ML-r2SCAN meta-GGA predicts that the interface between Hf3Cr and Al2O3, with 4.5 interfacial O atoms per nm² (remark: a learned potential made the glass; this method failed a lab check) has an effective work function of 3.58 eV. ML-r2SCAN meta-GGA predicts that Zn3Cu2Y (P6/mmm) has a bulk modulus of 107 GPa. ML-r2SCAN meta-GGA gives AlVMn2(211) (Fm-3m) a work function of 4.00 eV. ML-r2SCAN meta-GGA gives Ni2YSbO6 (R3) a shear modulus of 75 GPa. ML-r2SCAN meta-GGA predicts that Y2Zn2Ag (C2/c) has a shear modulus of 25.1 GPa. ML-HSE06 hybrid DFT predicts that non-crystalline Ge24Te76 (remark: a learned potential made the glass) has an estimated gap without tail states of 1.24 eV. ML-DFT (PBEsol) gives Co3Sb (P63/mmc) a resistivity at 300 K of 29.9 μΩ cm. ML-r2SCAN meta-GGA predicts that TiSr6O8 (Fm-3m) has a mean lattice thermal conductivity with one isotope of each element at 300 K by the Boltzmann equation in r2SCAN of 3.6 W/(m K). ML-HSE06 hybrid DFT predicts that the (100) surface of SrSiN2 (Pna21) (from the bulk band edges) has an ionization potential of 3.73 eV. ML-r2SCAN meta-GGA gives In2IrZn(331) (Fm-3m) a work function of 4.29 eV. ML-r2SCAN+U predicts that NiMg30SrO32(104) (P4/mmm) (from the bulk band edges) has an ionization potential of 4.74 eV. ML-r2SCAN+rVV10 predicts that Cr3GaMg2S8 (R-3m) has a mean electron mass of 0.71 electron masses. ML-r2SCAN meta-GGA predicts that a neutral O vacancy in AgZrSi2O7 (C2) (O-rich) has a defect formation energy of 1.92 eV. ML-r2SCAN meta-GGA gives a-Ta33W67 (remark: a learned potential made the glass; the modulus is about 15% above a fully relaxed glass's) a Young's modulus of 200 GPa. ML-r2SCAN meta-GGA predicts that the radium–antimony anti-site defect pair in RaSb2O6 (P-31m) (charge: 0) has an energy to exchange two nearby atoms of 8.01 eV. ML-HSE06 hybrid DFT gives a S-for-Cl substitution in α-AlCuCl4 (remark: further charges may be stable) a transition level above valence band (0/-1) of 1.96 eV.